# Output of a DFT surrogate for real and hypothetical materials (not simulated directly)

| Formula | Symmetry | System | Theory | r²SCAN ΔE_ads(O) [eV] |
|---|---|---|---|---|
| In₂Mo₂NTa₈ | F4̄3m | (100) surface plane | ML-DFT (r2SCAN) | -2.88 |